* AuP2 (space group Pnnm): ML-DFT-HSE06 estimated band gap 0.00 eV
* GaS(0001) [P6₃/mmc] deposited on YAlO₃(100) [Pnma]: ML-r2SCAN+rVV10 with HSE06 band edges valence offset (film less substrate) 1.71 eV
* Sc₂Se₂O₁₀S (space group P2₁/c, No. 14): ML-DFT-r2SCAN mean electron mass 9.1 m_e
* Au₂NiCl₈ (space group P2₁/c, No. 14), for T = 300 K: ML-r2SCAN+U isotopically pure lattice thermal conductivity 0.96 W/(m K)
* Ti (space group P6₃/mmc, No. 194), isolated Ru solute atom: ML-DFT-r2SCAN heat of solution from its element -0.23 eV
* Ga₄Ti₂La(112) surface (space group I4/mmm, No. 139): ML-RPBE adsorption energy of N by RPBE -1.62 eV
* GaSb(110)–RhO₂ interface: ML-DFT-r2SCAN interface energy -3.32 J/m²
* SiNb4Mo3 (space group R-3m), (11-20) surface: ML-DFT-PBEsol work function 4.52 eV
* CoSb2O6 (space group P42/mnm), Co and Sb on each other's sites, charge: 0: ML-r2SCAN+U energy to exchange two nearby atoms 2.37 eV
* PtGa₆Cr₃K₂S₁₄ (space group Immm, No. 71): ML-r2SCAN+rVV10 energy of formation -0.95 eV/atom
* Si₈SbTe₅P₇Se₁₅ (space group P6₃/m, No. 176): ML-DFT-HSE06 estimated band gap 1.53 eV
* face-centered cubic Rh, isolated Ge solute atom: ML-DFT-r2SCAN heat of solution from its element -0.80 eV
* amorphous As15Ge6Se79: an ML model of a learned potential density 4.11 g/cm³
* RbCu₂S₂As₁₀H₂ (space group C2/m, No. 12): ML-r2SCAN and HSE06 electronic permittivity 7.73
* ordered Ag₂Te₀.₅SeS₁.₅ (space group I4/m, No. 87): ML-DFT-r2SCAN phonon-limited resistivity at 300 K 72 μΩ cm
* Re₂YSi₂ (space group I4/mmm, No. 139), single Si ↔ Re site swap, charge: 0: ML-DFT-r2SCAN energy to exchange two nearby atoms 2.65 eV